Surrogate-model predictions for materials that may not exist (not calculations):

Calculations on C11H11BrN2Se4 (space group P2_1) with ML-r²SCAN+rVV10 shifted to the HSE06 gap yield an absorption threshold for vertical transitions at α = 10 μm⁻¹ of 2.8 eV. Calculations on the lithium silver lead fluoride LiAgPb2F6 (space group R-3) with ML-r²SCAN shifted to the HSE06 gap yield an absorption threshold for vertical transitions at α = 10 μm⁻¹ of 6.0 eV. Calculations on the magnesium yttrium selenide Mg2Y2Se5 (space group P-3m1) with ML-r²SCAN+rVV10 shifted to the HSE06 gap yield an absorption threshold for vertical transitions at α = 10 μm⁻¹ of 3.6 eV. Calculations on NpO2(IO3)2 (space group P21/c) with ML-r²SCAN+rVV10 shifted to the HSE06 gap yield an absorption threshold for vertical transitions at α = 10 μm⁻¹ of 4.9 eV. Calculations on Yb2ScAlO6 (space group Pnma) with ML-r²SCAN shifted to the HSE06 gap yield an absorption threshold for vertical transitions at α = 10 μm⁻¹ of 4.6 eV. Calculations on InScNa2Si4O12 (space group C2) with ML-r²SCAN shifted to the HSE06 gap yield an absorption threshold for vertical transitions at α = 10 μm⁻¹ of 7.3 eV. Calculations on Mo2TlIO8 (space group Cmmm) with ML-r²SCAN shifted to the HSE06 gap yield an absorption threshold for vertical transitions at α = 10 μm⁻¹ of 3.1 eV. Calculations on the hafnium zirconium oxide HfZr2O6 (space group Pca2_1) with ML-r²SCAN shifted to the HSE06 gap yield an absorption threshold for vertical transitions at α = 10 μm⁻¹ of 6.2 eV.